Approximate values: calculated results with some random noise added.

Within approximate DFT-HSE06, the interface segregation energy with respect to a bulk-like site in InP for Sn in place of Al or In at the interface of In0.5Al0.5As on InP(001) (1.43×10¹⁴ per cm²) comes to about -0.1 eV.
Approximate DFT-HSE06 energy of segregation from the germanium interior to the interface for Te_Ge at the GaAs/Ge(110) heterointerface (at a coverage of 1.46 × 10¹⁴ atoms cm⁻²): about -0.27 eV.
If approximate DFT-r2SCAN is used for S in place of As at the interface of In0.25Ga0.75As on GaAs(001) (1.56×10¹⁴ per cm²), the resulting interface segregation energy with respect to a bulk-like site in In0.25Ga0.75As is 0.1 eV.
The value we adopt for the approximate DFT-HSE06 interface segregation energy with respect to a bulk-like site in GaAs of O as an interstitial at the interface of GaAs on Ge(001) (1.55×10¹⁴ per cm²) (remark: a nearly equal site gives another shift) is about -0.48 eV.
When Cl as an interstitial at the interface of Al0.25Ga0.75N on GaN(0001) (2.85×10¹⁴ per cm²) (remark: a nearly equal site gives another shift) is treated with approximate DFT-HSE06, the interface segregation energy with respect to a bulk-like site in GaN is -0.1 eV.
The interface segregation energy with respect to a bulk-like site in GaAs that approximate DFT-r2SCAN assigns to Sc replacing Al or Ga at the interface of Al0.25Ga0.75As grown on GaAs(001) (at a coverage of 1.56 × 10¹⁴ atoms cm⁻²) is 0.0 eV.
